Estimated by a model fitted to DFT

bulk hexagonal BN, Cl_N–V_N pair, q = +1 | ML-estimated r2SCAN | rate-limiting migration barrier 5.77 eV
HfO2 [P21/c], Bi interstitial [0], monoclinic | surrogate HSE06 | migration barrier 1.95 eV
SnO, interstitially diffusing Ta [0], tetragonal | ML-estimated HSE06 | long-range migration barrier 1.21 eV
bixbyite scandium oxide, interstitial vanadium diffusion, 3+ charge state | ML-HSE06 | migration barrier 1.89 eV
ZrO2, Cu in interstitial configuration [0], tetragonal | ML-estimated HSE06 | kinetic barrier to long-range diffusion 1.38 eV
CdTe [F-43m], Pd migration by the interstitial mechanism, zinc-blende, charge +2 | ML-estimated HSE06 | migration barrier 0.71 eV
zinc-blende ZnS, vacancy-mediated Te_S (V_S partner) in the 0 charge state | estimated r2SCAN | migration enthalpy 2.6 eV
LiTaO3, La on interstitial sites with charge +3, rhombohedral | ML-predicted r2SCAN | kinetic barrier to long-range diffusion 3.07 eV